A fitted model's guesses for real and hypothetical materials (not calculations):

With ML-r2SCAN+rVV10, we obtain for the (11̄0) face of (C₃NbP₃F₈)₃(C₃NbP₃BrF₇) (P1, no. 1) a surface energy per unit area of 0.10 J m⁻².